| Formula | Functional | Interface energy [J/m²] |
|---|---|---|
| AlGaN2(0001)/Re2P interface | ML-r²SCAN | 2.07 |
| diamond(111)/BeCo interface | ML-r²SCAN | 3.12 |
| ZnSe(110)/Pt7Cu interface | ML-r²SCAN | 1.02 |
| Pt3Pb on AlGaSb2(110) | ML-r²SCAN | -1.23 |